Estimates, from a fitted model

For each compound: ML-estimated Debye temperature [kelvin]; ML-estimated average volume per atom [Å^3]; ML-estimated shear modulus [GPa]; ML-estimated ΔH_f [eV/atom]
NaAl0.98Ga0.02Ge, 277, 21.8, 21.6, -0.28
LuAuAg₄ [F4̄3m], 199, 18.23, 35.3, -0.29
Li₀.₉Ag₀.₁I, 173, 28.9, 9.6, -1.3
LaPt2As2, 236, 18.99, 44.1, -1.0
Pb₂Cl₃, 145, 27.0, 11.0, -1.1
Ir2SrO6, 297, 13.74, 38.4, -1.4
YbInNi2, 244, 16.53, 40.4, -0.38
MgOs₄Sb₁₂, 272, 23.1, 54, -0.14
NbPbSe2, 162, 23.8, 22.8, -0.8
Ti₄.₅₈Zr₀.₄₂Sn₃, 337, 19.14, 56, -0.50
La₃Ni₂B₂N₂.₈₉C₀.₀₁, 325, 14.32, 63, -1.1
ZnSb₂Pd₂ [I4/mmm], 214, 19.62, 26.8, -0.45
CoB₂POs₄, 339, 11.30, 117, -0.21
YCr₄Fe₁₂, 431, 12.79, 72, 0.00
LaRh₃P, 271, 16.69, 53, -0.9
Ba9InGa4Sb11, 193, 35.0, 20.2, -0.9